Surrogate-model predictions

formula  functional  remark  W_sep [J/m2]
Ta(110)/monoclinic tungsten trioxide-type WO₃(001) stack  ML-estimated r2SCAN+rVV10  this method failed a lab check: a work of adhesion's change between two substrates  2.87
V₂Se₉(110) (C2/c) grown on LaCuO₂(011̄2) (R3̄m)  ML-estimated r2SCAN+rVV10  -  0.52
MgO(100) (Fm3̄m) grown on KAuO₂(010) (Pmmm)  ML-estimated r2SCAN+rVV10  -  0.21
Fm-3m BaSe(100) on P42/ncm AuI(001)  ML-estimated r2SCAN+rVV10  -  0.25
Ti₃O(0001) (P3̄1c) grown on YCu₅(0001) (P6/mmm)  ML-estimated r2SCAN+rVV10  -  4.35
Fm-3m ThSe(100) on Fm-3m GeTe(100)  ML-estimated r2SCAN+rVV10  this method failed a lab check: work of separation  1.64
NbGa₃(112) (I4/mmm) grown on Ir(100) (Fm3̄m)  ML-estimated r2SCAN+rVV10  -  4.77
Fd-3m LaMg2(110) on Fm-3m HfO2(111)  ML-estimated r2SCAN+rVV10  this method failed a lab check: work of separation  1.34
Pd₂Si(101̄0) (P6̄2m) grown on Bi₂O₂Se(112) (I4/mmm)  ML-estimated r2SCAN+rVV10  this method failed a lab check: work of separation  1.32
Pd₁₆S₇(110) (I4̄3m) grown on PtCoO₂(0001) (R3̄m)  ML-estimated r2SCAN+rVV10  -  4.24
Ir(111) (Fm3̄m) grown on RbSmO₂(0001) (R3̄m)  ML-estimated r2SCAN+rVV10  this method failed a lab check: work of separation  0.63
HfSi(210) (Pnma) grown on WC(112̄0) (P6̄m2)  ML-estimated r2SCAN+rVV10  -  3.87
Pnma YScO3(100) on Cmce P(010)  ML-estimated r2SCAN+rVV10  -  0.46
Fm-3m Pd(110) on Fm-3m Co(111)  ML-estimated r2SCAN+rVV10  -  3.48
ZrH₂(112) (I4/mmm) grown on ZnCr₂O₄(110) (Fd3̄m)  ML-estimated r2SCAN+rVV10  this method failed a lab check: work of separation  2.4
Pa-3 PdAs2(110) on Fm-3m SrF2(110)  ML-estimated r2SCAN+rVV10  this method failed a lab check: work of separation  0.4
YIr₂(110) (Fd3̄m) grown on Ca₂PI(0001) (R3̄m)  ML-estimated r2SCAN+rVV10  this method failed a lab check: work of separation  0.7
Pt₂Si(100) (I4/mmm) grown on Bi₂OS₂(001) (P4/nmm)  ML-estimated r2SCAN+rVV10  this method failed a lab check: work of separation  0.82
R-3m CuAlO2(01-12) on P21/c TlAsS2(001)  ML-estimated r2SCAN+rVV10  -  0.53
Sc(0001) on Ni2B(112) (CuAl2 structure)  ML-estimated r2SCAN+rVV10  this method has passed no lab check, and failed one on pairs that react  4.26
Be(0001) (P6₃/mmc) grown on ZrMo₂(111) (Fd3̄m)  ML-estimated r2SCAN+rVV10  -  4.23
IrO₂(101) (P4₂/mnm) grown on CrB₄(100) (Pnnm)  ML-estimated r2SCAN+rVV10  -  3.69
SnO₂(110) (P4₂/mnm) grown on BiPO₄(101̄0) (P3₁21)  ML-estimated r2SCAN+rVV10  -  1.29
P3221 SiO2(01-11) on P4/mmm K2PtCl4(001)  ML-estimated r2SCAN+rVV10  -  0.28